# ML estimates for possibly hypothetical materials

Compound & Symmetry & Functional & Result \\
\hline
Sr$_{6}$Zn$_{5}$ & No. 71 & ML-r²SCAN & reflectance at 650 nm 62.5 % \\
K$_{2}$TlPaO$_{6}$ & No. 225 & ML-HSE06 & predicted lowest direct bandgap including spin-orbit interaction 2.66 eV \\